rhombohedral Sb(0001)/monoclinic Co$_{2}$Al$_{9}$(001) stack by ML-r²SCAN+rVV10 (remark: this method failed a lab check) -> work per unit area to separate the interface into two free surfaces 1.30 J/m2
cubic RbHgF$_{3}$(110)/orthorhombic KNbO$_{3}$(010) stack by ML-r²SCAN+rVV10 (remark: this method failed a lab check) -> work per unit area to separate the interface into two free surfaces 1.75 J/m2
fcc Ag(111)/half-Heusler YPtSb(110) stack by ML-r²SCAN+rVV10 (remark: this method failed a lab check) -> work per unit area to separate the interface into two free surfaces 1.79 J/m2
half-Heusler YPtSb(110)/rhombohedral PtTe(0001) stack by ML-r²SCAN+rVV10 (remark: this method failed a lab check) -> work per unit area to separate the interface into two free surfaces 1.14 J/m2
hexagonal LaZn$_{5}$(0001)/orthorhombic antiperovskite Sr$_{3}$SiO(010) stack by ML-r²SCAN+rVV10 (remark: this method failed a lab check) -> work per unit area to separate the interface into two free surfaces 1.44 J/m2
cubic LaAlO$_{3}$(110)/hexagonal Si$_{3}$N$_{4}$(10$\bar{1}$0) stack by ML-r²SCAN+rVV10 (remark: this method failed a lab check) -> work per unit area to separate the interface into two free surfaces 2.44 J/m2
rutile RuO$_{2}$(101)/trigonal Cs$_{2}$PtC$_{2}$(10$\bar{1}$0) stack by ML-r²SCAN+rVV10 (remark: this method failed a lab check) -> work per unit area to separate the interface into two free surfaces 0.54 J/m2
ferroelectric orthorhombic HfO$_{2}$(100)/scheelite-type CaZnF$_{4}$(001) stack by ML-r²SCAN+rVV10 (remark: this method failed a lab check) -> work per unit area to separate the interface into two free surfaces 2.24 J/m2
rhombohedral CaSnF$_{6}$(01$\bar{1}$2)/hexagonal CdS(10$\bar{1}$0) stack by ML-r²SCAN+rVV10 (remark: this method failed a lab check) -> work per unit area to separate the interface into two free surfaces 0.46 J/m2
fcc Cu(100)/trigonal SnS$_{2}$(0001) stack by ML-r²SCAN+rVV10 (remark: this method failed a lab check) -> work per unit area to separate the interface into two free surfaces 1.65 J/m2
orthorhombic Na$_{2}$PtO$_{2}$(010)/tetragonal MoSi$_{2}$(001) stack by ML-r²SCAN+rVV10 (remark: this method failed a lab check) -> work per unit area to separate the interface into two free surfaces 1.54 J/m2
orthorhombic Sb$_{2}$S$_{3}$(100)/trigonal BaMg$_{2}$Sb$_{2}$(0001) stack by ML-r²SCAN+rVV10 (remark: this method failed a lab check) -> work per unit area to separate the interface into two free surfaces 0.41 J/m2
I4/mmm VNi3(112) on P63/mmc CrSb(0001) by ML-r²SCAN+rVV10 (remark: this method failed a lab check) -> work per unit area to separate the interface into two free surfaces 3.28 J/m2
body-centered tetragonal In(101)/hexagonal Ru(0001) stack by ML-r²SCAN+rVV10 (remark: this method failed a lab check) -> work per unit area to separate the interface into two free surfaces 2.97 J/m2
bcc Cr(111)/cubic SrTl(111) stack by ML-r²SCAN+rVV10 (remark: this method failed a lab check) -> work per unit area to separate the interface into two free surfaces 2.19 J/m2
monoclinic NbAs$_{2}$(10$\bar{1}$)/orthorhombic YF$_{3}$(010) stack by ML-r²SCAN+rVV10 (remark: this method failed a lab check) -> work per unit area to separate the interface into two free surfaces 0.35 J/m2
P-43m Cu3TaSe4(100) on P21/c Ca3WO6(010) by ML-r²SCAN+rVV10 (remark: this method failed a lab check) -> work per unit area to separate the interface into two free surfaces 0.83 J/m2
hexagonal Ba$_{4}$Ta$_{2}$O$_{9}$(0001)/tetragonal SmSF(001) stack, fit 2 by ML-r²SCAN+rVV10 (remark: this method failed a lab check) -> work per unit area to separate the interface into two free surfaces 0.25 J/m2
rhombohedral Ti$_{8}$C$_{5}$(0001)/orthorhombic K$_{2}$PtS$_{2}$(001) stack by ML-r²SCAN+rVV10 (remark: this method failed a lab check) -> work per unit area to separate the interface into two free surfaces 0.68 J/m2
orthorhombic Na$_{3}$AgO$_{2}$(110)/cubic BaZrO$_{3}$(110) stack by ML-r²SCAN+rVV10 (remark: this method failed a lab check) -> work per unit area to separate the interface into two free surfaces 1.33 J/m2
tetragonal KrF$_{2}$(101)/trigonal InSiTe$_{3}$(0001) stack by ML-r²SCAN+rVV10 (remark: this method failed a lab check) -> work per unit area to separate the interface into two free surfaces 0.54 J/m2
monoclinic Ta$_{2}$Se$_{3}$(10$\bar{1}$)/rhombohedral CuRhO$_{2}$(01$\bar{1}$2) stack by ML-r²SCAN+rVV10 (remark: this method failed a lab check) -> work per unit area to separate the interface into two free surfaces 0.76 J/m2
Imm2 Cu2SnTe3(121) on R-3c AlF3(0001) by ML-r²SCAN+rVV10 (remark: this method failed a lab check) -> work per unit area to separate the interface into two free surfaces 0.47 J/m2
Aem2 Ta3S2(010) on F-43m SiC(110) by ML-r²SCAN+rVV10 (remark: this method failed a lab check) -> work per unit area to separate the interface into two free surfaces 0.66 J/m2